Rough figures, taken from calculations and perturbed at random.

Next is the tantalum(100)/ML phosphorene junction (remark: the sheet didn't stay whole), where approximate r²SCAN+rVV10 puts the work of adhesion W$_{adh}$ for rigid separation at about 5.40 J/m².
With approximate r²SCAN, the diffusivity activation energy E$_A$ for migration of the Zn$_{\mathrm{Al}}$–Vac$_{\mathrm{Al}}$ pair in Al (aluminum) (#225, fcc) is 1.9 eV.
The value we adopt for the approximate HSE06 highest saddle-point energy for solute jumps of Zn migration by the vacancy mechanism in La2O3 (P-3m1, hexagonal, on La's site, paired with a vacancy of La, charge -4) (remark: The guest and the vacancy have formal charges of one sign, so they may repel, and be kept together only by the definition) is 0.4 eV.
At the approximate HSE06+SOC level, the conduction band discontinuity ΔE$_c$ (positive if higher in GaAs$_{0.375}$P$_{0.625}$) for the Al$_x$Ga$_{1-x}$P (x = 0.5)/GaAs$_{1-x}$P$_x$ (x = 0.625) interface, pseudomorphic on AlP(001) is about 0.38 eV.
With exchange and correlation described by approximate r²SCAN, the grain boundary segregation energy for the lowest-energy site for Sb in Al at 400 K is -1.0 eV.
Modelling silicon hopping between interstitial positions in MoS$_2$ (molybdenum disulfide) (#194, bulk 2H, neutral charge state) with approximate HSE06, one finds that the (0 0 1) in-plane migration barrier is about 0.6 eV.
Estimated bulk-to-site segregation energy for Sb for Ge in plane 3 (site 4, with 1 Ti, 1 Ge and 3 Si as neighbours) at a contact of amorphous Ti0.33(Si,Ge)0.67 on Si0.5Ge0.5, sample 4 (approximate r²SCAN (VASP, relaxed)): -0.56 eV.
When a defect pair of niobium incorporated on the titanium sublattice and yttrium incorporated on the titanium sublattice (Nb$_{\mathrm{Ti}}$–Y$_{\mathrm{Ti}}$) in anatase (titanium dioxide) is treated with approximate r²SCAN, the binding energy of the complex (> 0 is attractive) for (Nb$_{\mathrm{Ti}}$–Y$_{\mathrm{Ti}}$)$^{×}$ formed from Nb$_{\mathrm{Ti}}^{•}$ + Y$_{\mathrm{Ti}}$′ is 0.21 eV.
The short answer is that the approximate r²SCAN (VASP, unrelaxed) shift in the Schottky barrier for electrons for the indium dopant replacing silicon at site 1 of atomic plane 3 (coordinated by 4 Si) at the interface between silicon and amorphous Ti$_{0.50}$Si$_{0.50}$, sample 7 is about 0.40 eV.
Applied to B_Ge or B_Si at the Si$_{0.5}$Ge$_{0.5}$/Ge(001) heterointerface (impurity sheet density 1.55×10¹⁴ cm⁻²) (remark: the alloy is an ordered stand-in), approximate r²SCAN gives the partition energy in Si$_{0.5}$Ge$_{0.5}$ relative to Ge as 0.25 eV.
With the approximate r²SCAN (VASP, on a learned potential's structure, coarse mesh) functional, the GB segregation energy E$_{seg}$ per defect for the B-doped Mo Σ13(510) GB (interstitial site 1) works out to -3.9 eV.
Within the approximate r²SCAN approximation, the conduction band discontinuity ΔE$_c$ (positive if higher in Al$_{0.5}$Ga$_{0.5}$As) for the interface of Al$_{0.5}$Ga$_{0.5}$As grown on (001) GaAs takes the value about 0.2 eV.
If you need the E$_{seg}$ (from bulk Si) for S substituting for Ge or Si at the Si/Si$_{0.75}$Ge$_{0.25}$(001) interface (impurity sheet density 1.66×10¹⁴ cm⁻²) (remark: the alloy is an ordered stand-in), approximate r²SCAN gives about -0.11 eV.
For the metastable E$_c$ − ε(+2/+3) of a defect pair of nitrogen incorporated on the arsenic sublattice and a vacant arsenic site (N$_{\mathrm{As}}$–Vac$_{\mathrm{As}}$) in cubic gallium arsenide (remark: N_As–v_As can rearrange into a lower defect), approximate HSE06 yields about 1.43 eV.
For nickel hopping between interstitial positions in AlN (aluminum nitride) (#186, wurtzite, 2+ charge state, unpaired electrons: 2), we find the approximate r²SCAN upper bound to the energy barrier for migration in three dimensions to be about 2.41 eV.
Applied to a film of Sc$_3$Mo on hafnium oxide (remark: a learned potential made the glass), approximate r²SCAN gives the work of adhesion W$_{ad}$ for rigid separation as 3.42 J/m².
The approximate HSE06 functional places the highest saddle-point energy for solute jumps for Se migration by the vacancy mechanism in Si (Fd-3m, diamond-cubic, on Si's site, paired with a vacancy of Si, charge 0, unpaired electrons: 2) (remark: If the spin changes on the way, to 0 unpaired electrons, the barrier in r2SCAN could be as low as 2.00 eV; If the spin changes on the way, to 0 unpaired electrons, the barrier in HSE06 could be as low as 2.01 eV) at about 1.3 eV.
According to approximate r²SCAN+rVV10 with HSE06 band edges, the conduction band discontinuity ΔE$_c$ (positive if higher in Si$_2$N$_2$O) for orthorhombic disilicon dinitride oxide (110) on a cubic antiperovskite Ca$_3$PN(110) substrate equals 2.48 eV.
